Estimates, from a fitted model

# ML-estimated static permittivity; ML-estimated thermal conductivity [W/(m K)]; ML-estimated forbidden gap [eV]; ML-estimated bulk modulus [GPa]; ML-estimated Debye characteristic temperature [K]
Ba0.9Pb0.1O | 46, 0.95, 3.5, 74, 266
trigonal Nb2Ca4O9 (No. 165) | 16, 3.57, 4.3, 125, 524
In2Ta2BaO9 | 34, 1.88, 3.8, 135, 376
La3Pr4Zr3N3O12 | 41, 2.10, 2.8, 135, 414
Pb2ZnNa2S6 | 15, 0.83, 1.9, 27.7, 189
Si3As4 | 14, 9.1, 1.1, 52, 322
ZrCl0.8Br0.2O0.43 | 11, 2.02, 0.8, 52, 273
Pr3Ge0.96Sn0.04PO9 | 14, 1.63, 5.2, 127, 419